## ZnCrHf(PO₄)₃ (R3c)
ML-r2SCAN+U results
electron effective mass: 10.9 m_e

## a-Si₀.₅₁Y₀.₂₅La₀.₁₉Sc₀.₀₅Ox
ML-DFT-r2SCAN results
remark: a learned potential made the glass
estimated gap with tail states: 4.56 eV